Machine-learning estimates for possibly hypothetical materials (not calculations)

Calculations on NaOS (Cmce) (at 300 K) with ML-r2SCAN meta-GGA yield a τ<sub>median</sub> of heat-conducting phonons of 2.8 ps.
Calculations on NaAlPo<sub>2</sub> (P3<sub>1</sub>) (T = 300 K) with ML-r2SCAN+rVV10 yield a τ<sub>median</sub> of heat-conducting phonons of 11 ps.
With ML-r2SCAN+rVV10, we obtain for La<sub>3</sub>NaGeTe<sub>7</sub> (P6<sub>3</sub>) (T = 300 K) a τ<sub>median</sub> of heat-conducting phonons of 16 ps.
With ML-r2SCAN+rVV10, we obtain for Sc<sub>2</sub>TeSe<sub>2</sub> (Immm) (T = 300 K) a τ<sub>median</sub> of heat-conducting phonons of 14 ps.